# Approximate values from a learned model for real and hypothetical materials (not first-principles results)

[ML-r2SCAN+U] Cu2MnSnO4 (space group C2/m): electron band mass = 0.48 m_e
[ML-r2SCAN] Na2CeMgS4 (space group P2/m): electron band mass = 34 m_e
[ML-r2SCAN] Au₄MnSb₂S₇ (space group C2): electron band mass = 0.68 m_e
[ML-r2SCAN+U] Ba₂CoTeO₆ (space group Fm3̄m): electron band mass = 0.38 m_e
[ML-r2SCAN+rVV10] Mg₅In₂S₈ (space group P3̄m1): electron band mass = 0.29 m_e
[ML-r2SCAN+rVV10] Cs₂US₃ (space group C2/m): electron band mass = 7.7 m_e
[ML-r2SCAN+rVV10] BeGeSi₂As₂ (space group Cmc2₁): electron band mass = 0.36 m_e
[ML-r2SCAN] Li₅Ca₂CoH₁₂ (space group P1): electron band mass = 1.06 m_e
[ML-r2SCAN+U+rVV10] RbWCl6 (space group C2/c): electron band mass = 4.0 m_e
[ML-r2SCAN+U] MgMn₂Ni₃F₁₂ (space group P6₃/mcm): electron band mass = 7.0 m_e
[ML-r2SCAN] NaTa3O8 (space group P21/c): electron band mass = 2.18 m_e
[ML-r2SCAN+rVV10] Sr₄In₃Sn₂Br₅F₁₀ (space group I4/mcm): electron band mass = 0.66 m_e
[ML-r2SCAN+rVV10] Ca₂IBr₃ (space group C2/m): electron band mass = 0.85 m_e
[ML-r2SCAN+U] Na₅Ta₃Co₅Mo₂O₂₀ (space group P1): electron band mass = 3.8 m_e
[ML-r2SCAN] Ti₂Sn₄Bi₆O₂₁ (space group P3̄c1): electron band mass = 1.94 m_e
[ML-r2SCAN+rVV10] NaScI₄ (space group C2): electron band mass = 2.8 m_e
[ML-r2SCAN+rVV10] Al₁₀Si₂O₁₉ (space group Pm): electron band mass = 0.51 m_e
[ML-r2SCAN] Rb₃Tl₃SnO₈ (space group P1̄): electron band mass = 0.37 m_e
[ML-r2SCAN+rVV10] Sm₃GaO₆ (space group P3̄): electron band mass = 0.54 m_e
[ML-r2SCAN] Na₃RhF₇ (space group P4/mbm): electron band mass = 25.0 m_e
[ML-r2SCAN] SrGa₂TiO₆ (space group C2/c): electron band mass = 1.54 m_e
[ML-r2SCAN] Re4Si7 (space group P-4c2): electron band mass = 1.25 m_e
[ML-r2SCAN+rVV10] PbAs₂I₆ (space group Ibca): electron band mass = 0.43 m_e
[ML-r2SCAN+rVV10] Rb₂Pu₂Sn₂Se₃S₃ (space group C2/m): electron band mass = 13.1 m_e